Machine-learning estimates, not calculations

surrogate r2SCAN+rVV10 gives a cubic Fe(110)/bcc Na(111) junction a work of separation of 1.58 J/m².
surrogate r2SCAN+rVV10 gives a tetragonal Nb21S8(100)/AuCu3-type TmIn3(111) junction a work of separation of 2.24 J/m².
surrogate r2SCAN+rVV10 gives a bcc V(100)/tetragonal CdZnTe2(100) [zincblende (110)] junction (remark: this method failed a lab check: work of separation) a work of separation of 1.74 J/m².
surrogate r2SCAN+rVV10 gives a CsCl-type ThTe(110)/orthorhombic Ir2Si(001) junction a work of separation of 3.62 J/m².
surrogate r2SCAN+rVV10 gives I4/mmm In(001) on Pm-3m YbIn(110) a work of separation of 1.4 J/m².
surrogate r2SCAN+rVV10 predicts that a rhombohedral RbHoS2(10-14)/orthorhombic Si2N2O(100) junction has a work of separation of 1.32 J/m².
surrogate r2SCAN+rVV10 predicts that a tetragonal TaP(103)/monoclinic Nb2O5(111) junction (remark: this method failed a lab check: work of separation) has a work of separation of 1.22 J/m².
surrogate r2SCAN+rVV10 predicts that a tetragonal ZnSnAs2(110)/cubic KZnF3(110) junction has a work of separation of 0.72 J/m².